Surrogate-model predictions

compound & functional & remark & work of separation per unit area [J m-2] \\
\hline
Ti (10$\bar{1}$1)/GeS (100) stack & ML-r²SCAN+rVV10 & this method failed a lab check: work of separation & 3.4 \\
P63/mmc Re(0001) on P63/mmc BaAgSb(11-20) & ML-r²SCAN+rVV10 & this method failed a lab check: work of separation & 2.2 \\
β-Co (100)/Ir$_2$P (100) stack & ML-r²SCAN+rVV10 & - & 4.8 \\
Ti (0001)/V$_2$C (110) stack & ML-r²SCAN+rVV10 & - & 4.8 \\